Surrogate-model predictions

With ML-estimated HSE06 hybrid DFT, we obtain for a substitutional Mn impurity at the Zr site complexed with a substitutional In impurity at the Si site in zircon-type ZrSiO4 a complex binding energy for In_Si (q = 0) + Mn_Zr (q = +1) -> (In_Si–Mn_Zr) (q = +1) (isolated defects minus complex) of 0.77 eV. With surrogate HSE06 hybrid DFT, we obtain for a substitutional Ta impurity at the C site complexed with a substitutional Ga impurity at the Si site in 3C-SiC (F-43m, cubic) a complex binding energy for Ga_Si (q = -1) + Ta_C (q = +1) -> (Ga_Si–Ta_C) (q = 0) (isolated defects minus complex) of 0.76 eV. Calculations on a substitutional La impurity at the Ga site complexed with a substitutional Ge impurity at the Ga site in monoclinic Ga2O3 with surrogate HSE06 hybrid DFT yield a complex binding energy for neutral pair from neutral constituents (isolated defects minus complex) of 0.09 eV. With ML-estimated HSE06 hybrid DFT, we obtain for a Si antisite on the N site complexed with a substitutional Ga impurity at the Si site in beta-Si3N4 (remark: shallow levels aren't counted) a (-2/0) thermodynamic transition level above the valence band edge of 3.89 eV. With ML-estimated HSE06 hybrid DFT, we obtain for a Ga vacancy complexed with a substitutional La impurity at the Ga site in hexagonal GaN (remark: shallow levels aren't counted) a (-3/-2) thermodynamic transition level below the conduction band edge of 0.89 eV. With ML-estimated HSE06 hybrid DFT, we obtain for a substitutional Mo impurity at the Hf site complexed with a substitutional In impurity at the Hf site in m-HfO2 a complex binding energy for Fermi level at the host's own trapped hole's level (isolated defects minus complex) of -0.08 eV. With estimated HSE06 hybrid DFT, we obtain for N migration by the interstitial mechanism in SnO2 (P42/mnm) (rutile, charge +5) a migration barrier of 1.03 eV. Calculations on a substitutional Re impurity at the Hf site complexed with a substitutional N impurity at the O site in ordered Hf0.5Zr0.5O2 (Pc, monoclinic) (ordered arrangement of the alloy atoms) with surrogate HSE06 hybrid DFT (remark: shallow levels aren't counted) yield a (-5/-4) thermodynamic transition level above the valence band edge of 5.57 eV. Calculations on S on O's site next to Y on Zr's site in monoclinic ZrO2 (P21/c) with ML-HSE06 hybrid DFT yield a complex binding energy for S_O (q = +6) + Y_Zr (q = -1) -> (S_O–Y_Zr) (q = +5) (isolated defects minus complex) of 1.42 eV. With ML-HSE06 hybrid DFT, we obtain for an interstitial K atom complexed with a substitutional P impurity at the O site in alpha-quartz SiO2 (P3221, trigonal) a complex binding energy for P_O (q = +2) + K_i (q = +1) -> (P_O–K_i) (q = +3) (isolated defects minus complex) of -0.58 eV. Calculations on vacancy-mediated Br diffusion on the O sublattice in MgO (Fm-3m, cubic) (rock-salt, q=+3) with surrogate r2SCAN meta-GGA yield a migration barrier of 2.52 eV. With ML-predicted HSE06 hybrid DFT, we obtain for a substitutional N impurity at the P site complexed with a substitutional I impurity at the P site in ZB InP a complex binding energy for I_P (q = +2) + N_P (q = 0) -> (I_P–N_P) (q = +2) (isolated defects minus complex) of 0.11 eV.